Estimates, from a fitted model

# ML-estimated forbidden gap [eV]; ML-estimated enthalpy of formation ΔH_f [eV per atom]
MgGeTe3As4 is 0.8 -0.30
FeH10C4Br4N7 is 3.0 -0.13
Ca2CdP1.9Si0.1 [Cmc2_1] is 1.9 -0.98
Ca2Zn0.3Cd0.7P2 is 1.9 -1.02
Cs0.1K0.9Nb2PSe10 is 1.4 -0.64
Cu0.05Sn0.95B2O3F2 is 4.5 -2.54
AlCu2BiO4 is 2.1 -1.66
AsO2BrF6 is 4.2 -1.42
Hg2TiCu2O5 is 1.8 -1.31
Sm3Er(TeO)3 is 1.4 -2.81
Cd0.6Hg0.4O is 2.1 -0.95
Al0.99Ga0.01Sb is 1.7 -0.25
Ag2NiSnSe4 is 0.8 -0.28
K4FeAs3S11 is 1.7 -0.69
Zn0.03Cd0.97S [P6_3mc] is 2.5 -0.79
DySbO4 is 4.2 -2.69